Estimates from a network trained on simulations for materials that may not exist (not simulated directly):

| Crystal | Symmetry | System | Functional | Remark | Result |
|---|---|---|---|---|---|
| cubic gallium nitride | #216 | Fe substituting for Ga | ML-HSE | further charges may be stable | charge-state transition level (0/1−) referenced to the VBM 2.74 eV |
| orthorhombic AlCu₂La | #62 | - | ML-r²SCAN | - | plasma frequency 2.47 eV |
| monoclinic ZnMgCuTe₃ | #12 | - | ML-HSE | - | predicted E_g 0.00 eV |
| orthorhombic Sn₂Sr₅As₆ | #55 | Sn self-interstitial, Δμ at the growth limit of lowest defect ΔH_f | ML-r2SCAN+rVV10 with HSE06 band edges | further charges may be stable | energy of defect formation with the Fermi level at the gap centre 2.31 eV |
| amorphous SiO2/HfO2 with an oxide layer of 75% Gd and 25% Tb | - | - | ML-r²SCAN | a learned potential made the glass; this method failed a lab check; the HfO2 is largely crystalline | ΔV_th -0.440 V |
| monoclinic magnesium scandium sulfide | #5 | neutral missing Sc atom, in the scandium-rich limit | ML-r²SCAN | - | defect formation energy 8.60 eV |
| Cd3O3Sb4 | Amm2 | - | ML-r²SCAN | - | heat of formation -0.70 eV atom⁻¹ |
| amorphous B62Al38 oxynitride with 24% N | - | - | ML-r2SCAN with HSE06's shift | a learned potential made the glass; this method failed a lab check | predicted Tauc-plot optical bandgap 5.51 eV |
| Mg5Cu6Ge3Se2O20 | C2 | - | ML-r²SCAN | - | m_e* 2.51 m_e |
| Ga₀.₅₄Te₀.₁₈S₀.₁₅Se₀.₁₃ glass | - | - | ML-r²SCAN | a learned potential made the glass | low-frequency dielectric constant 15.2 |
| Ba4OBr6 | P63mc | - | ML-r2SCAN+rVV10 | - | m_e* 0.50 m_e |
| S₀.₅₅As₀.₂₅Si₀.₂ glass | - | - | ML-r2SCAN+D3 | a learned potential made the glass | formation energy -0.37 eV atom⁻¹ |
| tetragonal Bi₂ZnSr₂Ba₂As₂ | #137 | - | ML-r2SCAN+rVV10 | - | predicted E_g 0.00 eV |
| Co₀.₅₇Ge₀.₃₉B₀.₀₄ glass | - | - | ML-r²SCAN | a learned potential made the glass | mass per unit volume 8.23 g/cc |
| (1 0 0)-oriented cubic AuCa₆Sr₂ surface | #225 | - | ML-r²SCAN | - | electron work function 2.69 eV |
| tetragonal CoSn₂ (101)/cubic InP (110) interface | - | - | ML-r2SCAN+rVV10 | this method failed a lab check | ideal work of separation (W_sep) 0.92 J m⁻² |